ML-r2SCAN gives Ta₄Ni₆GeTe₃C₂S (space group P4̄2m, no. 111) an estimated band gap with spin-orbit coupling of 0.00 eV.

ML-r2SCAN gives Cs₂TaS₄ (space group I4/mmm, no. 139) an estimated band gap with spin-orbit coupling of 0.70 eV.

ML-HSE06 predicts that CuInGeSiP₄ (space group I4̄, no. 82) has an estimated band gap with spin-orbit coupling of 1.62 eV.

ML-HSE06 predicts that KScCl₄ (space group P2/c, no. 13) has an estimated band gap with spin-orbit coupling of 5.36 eV.

ML-r2SCAN gives HfTa2Ga (space group Immm) an estimated band gap with spin-orbit coupling of 0.00 eV.

ML-HSE06 gives EuSb3O6 (space group R-3) an estimated band gap with spin-orbit coupling of 1.22 eV.

ML-HSE06 gives LiScSe₂ (space group P6₃/mmc, no. 194) an estimated band gap with spin-orbit coupling of 1.90 eV.

ML-PBEsol gives ScSiO₃ (space group P2₁, no. 4) an estimated band gap with spin-orbit coupling of 1.83 eV.